Approximate values: calculated results with some random noise added.

Within approximate r²SCAN, the highest saddle-point energy for solute jumps for the beryllium–vacancy pair moving on the gallium sublattice in β-gallium(III) oxide (charge state -4) (remark: The guest and the vacancy have formal charges of one sign, so they may repel, and be kept together only by the definition) comes to about 1.2 eV.
Property: vacancy formation energy (E_vf); system: the vanadium–vacancy pair moving on the rhodium sublattice in fcc rhodium metal; approximate r²SCAN value: about 1.6 eV.
For the pair binding energy (energy cost of separating the pair) for neutral pair from neutral constituents of an interstitial hydrogen atom adjacent to a carbon dopant on a nitrogen site in hexagonal gallium nitride, approximate HSE06 yields about 3.55 eV.
In the approximate r2SCAN+rVV10 with HSE06 band edges description of the SrPd₅(101̄0) [P6/mmm]/B₆O(101̄1) [R3̄m] contact (remark: this method failed a lab check: a barrier's change between two metals on one substrate), the hole Schottky barrier is 1.29 eV.
Within the approximate r²SCAN approximation, the change in the band offsets of Si₀.₇₅Ge₀.₂₅ relative to Si for Pb in place of Ge or Si at the interface of Si0.75Ge0.25 on Si(001) (0.84×10¹⁴ per cm²) (remark: the alloy is an ordered stand-in) takes the value about 0.00 eV.
The approximate r2SCAN with HSE06 band edges prediction for the hole Schottky barrier of Hf2Pd on AlGaN2(0001) (remark: this method failed its lab check) is about 2.4 eV.
For the electron SBH shift for P for Si in plane 3 (site 4, with 4 Si as neighbours) at a contact of amorphous Ti0.50Si0.50 on Si, sample 14, the approximate r2SCAN (Ansatz, unrelaxed) value is -0.29 eV.
We report the approximate PBE0 transition level ε(2+/1+) measured from the VBM for the oxygen vacancy in baddeleyite-type hafnia as 4.43 eV.
With the approximate r2SCAN+rVV10 with HSE06 band edges functional, the CBO (film − the substrate) for P-43m Cu3NbS4(110) on F-43m GaN(110) works out to -0.1 eV.
The approximate HSE06 functional places the transition level ε(1+/0) measured from the VBM for the magnesium vacancy in magnesium oxide (Fm3̄m, no. 225) at about 0.51 eV.
This section concerns Si0.875Sn0.125/Si on Si0.5Ge0.5(001), whose VBO (first layer − the second layer) in approximate HSE06 with spin–orbit coupling is 0.16 eV.
[approximate HSE06] The pair binding energy (energy cost of separating the pair) for (W(Hf)–V(O))²⁻ formed from W(Hf)¹⁻ + V(O)¹⁻ for the oxygen vacancy adjacent to a tungsten dopant on a hafnium site in m-hafnia is about 1.52 eV.
Here the transition level ε(0/2-) measured from the VBM for B on Si's site next to interstitial Li in alpha-quartz SiO2 (P3221) (remark: the host may rearrange around B_Si–Li_i(-2); some electrons of B_Si–Li_i(-2) may be the host's own; B_Si–Li_i(-2) may not be converged) is given by approximate r²SCAN as 7.15 eV.
Evaluating the E_rel (lowest found at r = 4.78 Å, q = -1, zero at the nearest pair) for the boron vacancy adjacent to an arsenic antisite on the boron site in cubic boron arsenide (F4̄3m, no. 216) with approximate r²SCAN gives 1.20 eV.
The hole Schottky barrier obtained with approximate r2SCAN with HSE06 band edges for a Ti₂Ga₃ contact to InGaAs₂(110) (remark: this method failed its lab check) is about 0.3 eV.
The CBO (top layer − the bottom layer) for BiTeBr/BiI₃ bilayer, according to approximate r2SCAN+rVV10 with HSE06 band edges, is -0.93 eV.
For a system consisting of the zinc–vacancy pair moving on the niobium sublattice in bcc niobium, the approximate r²SCAN Q (diffusion) is 3.87 eV.
The approximate HSE06 pair binding energy (energy cost of separating the pair) for neutral pair from neutral constituents for an interstitial hydrogen atom adjacent to a fluorine dopant on an oxygen site in zirconium silicate (I4₁/amd, no. 141) is about 3.4 eV.
